Estimated by a model fitted to DFT

crystalline InGaZnO4, with Ga and Zn ordered in rows, complex of La replacing an In atom and a H_i interstitial | ML-predicted HSE06 | fixed-charge binding energy (q = +1): 0.2 eV
cubic Y2O3, single C atom replacing O in the first coordination shell of Ti substituting for Y | ML-predicted HSE06 (remark: shallow levels aren't counted) | energy of the +7/+5 transition above the valence band top: 1.83 eV
rhombohedral perovskite LaAlO3, nearest-neighbor pair of scandium on the aluminum site and substitutional molybdenum on the aluminum sublattice | estimated HSE06 | binding energy (positive if they attract) (Mo_Al(-1) + Sc_Al(0) → Mo_Al–Sc_Al(-1)): 0.14 eV
monoclinic HfO2, Cu_Hf-F_O pair | ML-HSE06 | fixed-charge binding energy for Cu_Hf(-3) + F_O(+1) → Cu_Hf–F_O(-2): 1.42 eV
α-Al2O3, tin at an aluminum site beside phosphorus in place of one oxygen atom | surrogate HSE06 | binding energy (attraction positive) for P_O(-1) + Sn_Al(+1) → P_O–Sn_Al(0): 1.61 eV
monoclinic ZrO2 in P21/c, O interstitial in the first coordination shell of one Cu atom in an interstitial position | ML-predicted HSE06 (remark: shallow levels aren't counted) | thermodynamic charge transition level (0/-1) from the valence band: 2.87 eV
monoclinic Ga2O3, Li on Ga's site next to interstitial Fe | estimated HSE06 | binding energy (positive if they attract) (Fermi level at the host's own trapped hole's level): 0.8 eV
wurtzite AlN in P63mc, Cr interstitial and the Cl-on-N substitution side by side | estimated HSE06 | binding energy of the pair in charge state +1: 1.14 eV